At the ML-r2SCAN+rVV10 level, glassy In19Ge28Te26S27 (remark: a learned potential made the glass) shows a mass density of 5.02 g/cm³.
At the ML-r2SCAN level, melt-quenched amorphous Ti59Co19Al13B9 (remark: a learned potential made the glass) shows a mass density of 5.06 g/cm³.
According to ML-r2SCAN+rVV10, glassy Ge34Si17Te49 (remark: a learned potential made the glass) has a mass density of 4.96 g/cm³.
At the ML-r2SCAN level, glassy Co48Al20W10Se22 (remark: a learned potential made the glass) shows a mass density of 7.84 g/cm³.
According to ML-r2SCAN+rVV10, amorphous Ag33Sb18Si49 (remark: a learned potential made the glass) has a mass density of 5.91 g/cm³.
According to ML-r2SCAN+rVV10, glassy 46SiO2·39.1TiO2·14.9La2O3 (remark: a learned potential made the glass) has a mass density of 4.05 g/cm³.
According to ML-r2SCAN, melt-quenched amorphous Ni81Mo10B9 (remark: a learned potential made the glass) has a mass density of 9.00 g/cm³.
At the ML-r2SCAN+rVV10 level, amorphous Si50B26La15Al9 oxide (remark: a learned potential made the glass) shows a mass density of 2.98 g/cm³.